This document contains no calculations or measurements, only machine-learned estimates of what each named method would give. Some random noise has been added.

With the estimated HSE06 hybrid DFT functional, the E_b (neutral defects, energy released on pairing) for Bi on Ge's site next to interstitial S in zinc-blende SiGe (F-43m, an ordered alloy) works out to about 0.6 eV.
Turning to the molybdenum adatom immediately neighbouring the aluminum-on-Mo substitution in single-layer MoSe2 (remark: all defects neutral), the estimated HSE06 hybrid DFT pair binding energy amounts to 2.4 eV.
Within the estimated HSE06 hybrid DFT approximation, the binding energy E_b (neutral pair from neutral constituents, positive = bound) for substitutional Cd on the Ge site next to substitutional C on the Ge site in zinc-blende SiGe (long-range-ordered alloy) takes the value 0.49 eV.
For the interstitial trapping energy for one zinc atom in an interstitial position held at a single Se2V defect in diamond cubic Si (remark: all defects neutral), the estimated HSE06 hybrid DFT value is about 3.7 eV.
When an interface between Y and Si(110) containing one tin atom in place of a host Si atom (remark: an idealized interface) is treated with estimated r2SCAN meta-GGA, the best-site segregation energy is -0.5 eV.
Turning to the PdCu3/Si(110) interface with the zirconium interstitial (remark: an idealized interface), the estimated r2SCAN meta-GGA segregation energy per atom (most stable interface position minus a position inside the semiconductor) amounts to about -2.9 eV.
The estimated r²SCAN+rVV10 functional places the work of separation for the RuAl(110)/NbB(111) interface with oxygen at 1/2 monolayer coverage (remark: this method has passed no lab check, and failed one on pairs that react) at 2.3 J m⁻².
What does estimated HSE06 hybrid DFT give for the binding energy (positive if they attract) (between neutral defects) of Si on Te's site next to interstitial B in ZnTe (F-43m)? 3.1 eV.
For a system consisting of W(110)/quartz-type SiO2(0001) with 3.6e14 atoms/cm² of chlorine between film and substrate (remark: not checked against measurements), the estimated r2SCAN meta-GGA relaxed separation work is 0.1 J m⁻².
The estimated r²SCAN+rVV10 number for the relaxed separation work of an interface holding 11.7 atoms of fluorine per square nanometre between W(110) and Sc2O3(110) (remark: this method failed a lab check: a work of adhesion's change between two substrates) is about 1.0 J m⁻².
Density functional theory with estimated r2SCAN meta-GGA puts the best-site segregation energy (interface minus semiconductor interior) for Bi on Si(111) with carbon at a site normally held by Si at the interface (remark: an idealized interface) at 0.16 eV.
The estimated HSE06 hybrid DFT result for the incremental interstitial binding energy of the Se2V cluster in diamond-cubic Ge with chromium at an interstitial site attached (remark: all defects neutral) is 1.8 eV.
Turning to substitutional boron placed at the Zr5Si3 (Mn5Si3 type)-on-Si(111) interface (remark: an idealized interface), the estimated r2SCAN meta-GGA dopant segregation energy amounts to about -0.6 eV.
In the estimated HSE06 hybrid DFT description of the palladium-ruthenium pair (Pd_i–Ru_Sr) in antiferrodistortive SrTiO3, the complex binding energy (neutral defects, positive means attraction) is about 2.2 eV.
Checked the estimated r2SCAN meta-GGA minimum segregation energy (interface minus semiconductor interior, at the most favourable site) for interstitial boron where BeAu meets Si(111) (remark: an idealized interface) and got about -2.5 eV.
What does estimated HSE06 hybrid DFT give for the pair binding energy (energy cost of separating the pair) for neutral defects of the F–Co complex (F$_\text{Te}$–Co$_\text{i}$) in TeZn? 0.8 eV.
If you need the bulk-to-interface transfer energy (dopant energy at the best interface site minus that in the semiconductor) for the C_Si substitutional defect sitting between the YTe film and the Si(111) surface (remark: an idealized interface), estimated r2SCAN meta-GGA gives -1.0 eV.
